# Values estimated by a neural network (not simulated directly)

With ML-r²SCAN shifted to the HSE06 gap, we obtain for Ta₄SiB₄W₂O₂₄ (Cmc2₁, orthorhombic) a Δn at 589 nm of 0.046. Calculations on KCa2InSn2As8 (I-42d) with ML-r²SCAN + SOC yield a magnitude of the conduction-band spin splitting of 0.2 meV. With ML-r²SCAN, we obtain for Li₃Mg₂NbN₄ (Pnnm, orthorhombic) a minimal lattice thermal conductivity (k_min) of 1.91 W/m·K. With ML-r²SCAN+U, we obtain for MgMn₂(VO₄)₂ (P1̄, triclinic) a F_vib(50 K) of 70.7 meV/atom.